Machine-learning estimates, not calculations

surrogate hybrid DFT (HSE06) gives the lithium–oxygen complex (Li_B–O_N) in hexagonal BN a binding energy for Li_B (q = -1) + O_N (q = +1) ⇌ (Li_B–O_N) (q = 0) (energy released on pairing) of 3.56 eV.
ML-predicted hybrid DFT (HSE06) predicts that the vacancy–vacancy complex (V_Hf–V_Hf) in monoclinic HfO2 (#14) has a binding energy for neutral defects (energy released on pairing) of 1.13 eV.
ML-hybrid DFT (HSE06) predicts that the tantalum–vacancy complex (Ta_B–V_As) in cubic BAs (#216) has a binding energy for Ta_B (q = +1) + V_As (q = 0) ⇌ (Ta_B–V_As) (q = +1) (energy released on pairing) of 2.82 eV.
ML-predicted hybrid DFT (HSE06) predicts that the arsenic–carbon complex (As_O–C_i) in hexagonal La2O3 has a binding energy for neutral defects (energy released on pairing) of 1.36 eV.